Calculated results with some random noise added

Compound & Case & Functional & Binding energy (positive if they attract) (Fermi level at the conduction band's bottom) [eV] \\
\hline
cubic GaP & single Zn atom replacing Ga and the H interstitial on neighbouring sites & approximate HSE06 & -0.42 \\